A fitted model's guesses for known or invented materials

ML-r2SCAN+rVV10 gives Cs4Li7CrGaMo3O19 (P-43m) an electron effective mass of 20 m0.